ML estimates for real and hypothetical materials:

[ML-r2SCAN+rVV10] bilayer NiC2As2Se2 (remark: this method failed a lab check): work of separation = 0.30 J/m²
[ML-r2SCAN+rVV10] bilayer Ac4S3Se3 (remark: this method failed a lab check): work of separation = 0.33 J/m²
[ML-r2SCAN+rVV10] bilayer Mn2FeSe4 (remark: this method failed a lab check): work of separation = 0.44 J/m²
[ML-r2SCAN+rVV10] bilayer BiAsS3 (remark: this method failed a lab check): work of separation = 0.28 J/m²
[ML-r2SCAN+rVV10] bilayer Ga2S5 (remark: this method failed a lab check): work of separation = 0.29 J/m²
[ML-r2SCAN+rVV10] bilayer NiOCl (remark: this method failed a lab check): work of separation = 0.27 J/m²
[ML-r2SCAN+rVV10] bilayer InGeTe (remark: this method failed a lab check): work of separation = 0.25 J/m²
[ML-r2SCAN+rVV10] bilayer CoSe (remark: this method failed a lab check): work of separation = 0.38 J/m²
[ML-r2SCAN+rVV10] bilayer AsOI2 (remark: this method failed a lab check): work of separation = 0.22 J/m²
[ML-r2SCAN+rVV10] bilayer SrCNSCl(H2O) (remark: this method failed a lab check): work of separation = 0.56 J/m²
[ML-r2SCAN+rVV10] bilayer GeAs2 (remark: this method failed a lab check): work of separation = 0.32 J/m²
[ML-r2SCAN+rVV10] bilayer SnBr2 (remark: this method failed a lab check): work of separation = 0.21 J/m²
[ML-r2SCAN+rVV10] bilayer HfNI (remark: this method failed a lab check): work of separation = 0.28 J/m²
[ML-r2SCAN+rVV10] bilayer V2Te2O7F2 (remark: this method failed a lab check): work of separation = 0.79 J/m²
[ML-r2SCAN+rVV10] bilayer SrWSe3 (remark: this method failed a lab check): work of separation = 0.34 J/m²
[ML-r2SCAN+rVV10] bilayer ZnPS (remark: this method failed a lab check): work of separation = 0.36 J/m²
[ML-r2SCAN+rVV10] bilayer TaSeTe (remark: this method failed a lab check): work of separation = 0.38 J/m²
[ML-r2SCAN+rVV10] bilayer CoSe2 (remark: this method failed a lab check): work of separation = 0.69 J/m²
[ML-r2SCAN+rVV10] bilayer ZrSSe (remark: this method failed a lab check): work of separation = 0.28 J/m²
[ML-r2SCAN+rVV10] bilayer TcCl3 (remark: this method failed a lab check): work of separation = 0.23 J/m²
[ML-r2SCAN+rVV10] bilayer NbTe4I (remark: this method failed a lab check): work of separation = 0.28 J/m²
[ML-r2SCAN+rVV10] bilayer ThNBr (remark: this method failed a lab check): work of separation = 0.37 J/m²
[ML-r2SCAN+rVV10] bilayer VCo2Te2 (remark: this method failed a lab check): work of separation = 0.38 J/m²
[ML-r2SCAN+rVV10] bilayer AcSb2S4Cl (remark: this method failed a lab check): work of separation = 0.37 J/m²
[ML-r2SCAN+rVV10] bilayer HfSe2Br2 (remark: this method failed a lab check): work of separation = 0.23 J/m²
[ML-r2SCAN+rVV10] bilayer AgAsP2Se6 (remark: this method failed a lab check): work of separation = 0.27 J/m²
[ML-r2SCAN+rVV10] bilayer NaNbCl6 (remark: this method failed a lab check): work of separation = 0.22 J/m²
[ML-r2SCAN+rVV10] bilayer AuI (remark: this method failed a lab check): work of separation = 0.26 J/m²
[ML-r2SCAN+rVV10] bilayer TiTeS (remark: this method failed a lab check): work of separation = 0.32 J/m²
[ML-r2SCAN+rVV10] bilayer MgAsSe3 (remark: this method failed a lab check): work of separation = 0.24 J/m²
[ML-r2SCAN+rVV10] bilayer ScI3 (remark: this method failed a lab check): work of separation = 0.19 J/m²
[ML-r2SCAN+rVV10] bilayer BiLuTe3 (remark: this method failed a lab check): work of separation = 0.28 J/m²